Fe3RhAs in No. 221, Fe–Rh exchange defect, charge: 0; ML-r²SCAN; formation energy of a pair of neighbouring anti-site defects 0.27 eV
La6ZnIn5 in No. 65, La–Zn exchange defect, charge: 0; ML-r²SCAN; formation energy of a pair of neighbouring anti-site defects 1.21 eV
MnRhSbO6 in P-31c, Rh and Mn on each other's sites, charge: 0; ML-r2SCAN+U; formation energy of a pair of neighbouring anti-site defects 0.11 eV
ordered K1.8Rb1.2TaO4 in No. 42, Ta–K exchange defect, charge: 0; ML-r2SCAN+U; formation energy of a pair of neighbouring anti-site defects 3.71 eV
BaAuZn2Ga in I4mm, Ga and Zn on each other's sites, charge: 0; ML-r²SCAN; formation energy of a pair of neighbouring anti-site defects -0.08 eV
MgZrPd2Sb2 in No. 122, Mg–Sb exchange defect, charge: 0; ML-r²SCAN; formation energy of a pair of neighbouring anti-site defects 2.52 eV
Sc3Pd12In in No. 123, Pd–Sc exchange defect, charge: 0; ML-r²SCAN; formation energy of a pair of neighbouring anti-site defects 1.12 eV
YSn2In in No. 225, Sn–In exchange defect, charge: 0; ML-r²SCAN; formation energy of a pair of neighbouring anti-site defects 0.29 eV
trirutile NiSb2O6, Ni–Sb exchange defect, charge: 0; ML-r2SCAN+U; formation energy of a pair of neighbouring anti-site defects 2.52 eV
YNi3B in No. 221, Ni–Y exchange defect, charge: 0; ML-r²SCAN; formation energy of a pair of neighbouring anti-site defects 3.70 eV
TiVIn3Ge3 in I4/mmm, V and Ti on each other's sites, charge: 0; ML-r²SCAN; formation energy of a pair of neighbouring anti-site defects 0.33 eV
PrFe2 in No. 191, Fe–Pr exchange defect, charge: 0; ML-r²SCAN; formation energy of a pair of neighbouring anti-site defects 3.87 eV
Y14Mg7Se30S in P212121, Y and Mg on each other's sites, charge: 0; ML-r2SCAN+rVV10; formation energy of a pair of neighbouring anti-site defects 1.02 eV
Mn11Sb8 in Pnma, Sb and Mn on each other's sites, charge: 0; ML-r²SCAN; formation energy of a pair of neighbouring anti-site defects 1.79 eV
TlCuHfSe3 in No. 62, Tl–Cu exchange defect, charge: 0; ML-r²SCAN; formation energy of a pair of neighbouring anti-site defects 2.11 eV
Cd7Hg2Te9 in No. 5, Cd–Hg exchange defect, charge: 0; ML-r2SCAN+rVV10; formation energy of a pair of neighbouring anti-site defects -0.01 eV
CaFe3Co4La12 in No. 204, Co–Fe exchange defect, charge: 0; ML-r2SCAN+U; formation energy of a pair of neighbouring anti-site defects -0.11 eV
RhGa in No. 123, Ga–Rh exchange defect, charge: 0; ML-r²SCAN; formation energy of a pair of neighbouring anti-site defects 2.94 eV
Sr2NF in R-3m, F and N on each other's sites, charge: 0; ML-r²SCAN; formation energy of a pair of neighbouring anti-site defects 1.13 eV
GdGa2 in No. 227, Gd–Ga exchange defect, charge: 0; ML-r²SCAN; formation energy of a pair of neighbouring anti-site defects 3.11 eV
SmTl3 in No. 221, Sm–Tl exchange defect, charge: 0; ML-r²SCAN; formation energy of a pair of neighbouring anti-site defects 1.33 eV
CoIn3 in No. 142, Co–In exchange defect, charge: 0; ML-r²SCAN; formation energy of a pair of neighbouring anti-site defects 1.76 eV
CrFe2Ru in No. 123, Fe–Cr exchange defect, charge: 0; ML-r²SCAN; formation energy of a pair of neighbouring anti-site defects -0.20 eV
Li3GaRh2O6 in No. 12, Ga–Rh exchange defect, charge: 0; ML-r²SCAN; formation energy of a pair of neighbouring anti-site defects 0.22 eV